## Hf₃V/a-HfO₂ interface, interfacial oxygen 7 nm⁻²
ML-DFT (r2SCAN) results
remark: a learned potential made the glass
rigid work of separation: 3.16 J m⁻²

## Co₃Pt/a-HfSiO₄ interface
ML-DFT (r2SCAN) results
remark: a learned potential made the glass
rigid work of separation: 1.06 J m⁻²

## crystalline Ti₃ScN₄/a-ZrO₂ interface, interfacial oxygen 4.5 nm⁻²
ML-DFT (r2SCAN) results
remark: a learned potential made the glass
rigid work of separation: 5.03 J m⁻²

## ZrTa/a-SiO₂ interface
ML-DFT (r2SCAN) results
remark: a learned potential made the glass
rigid work of separation: 2.93 J m⁻²

## CuW on amorphous Al2O3
ML-DFT (r2SCAN) results
remark: a learned potential made the glass
rigid work of separation: 1.41 J m⁻²

## Hf3Ba on amorphous Al2O3
ML-DFT (r2SCAN) results
remark: a learned potential made the glass
rigid work of separation: 2.21 J m⁻²

## crystalline Zr3HfN4 on amorphous HfO2 with 4.5 O/nm² between them
ML-DFT (r2SCAN) results
remark: a learned potential made the glass
rigid work of separation: 4.85 J m⁻²

## Mn₃Ba/a-HfO₂ interface
ML-DFT (r2SCAN) results
remark: a learned potential made the glass
rigid work of separation: 2.08 J m⁻²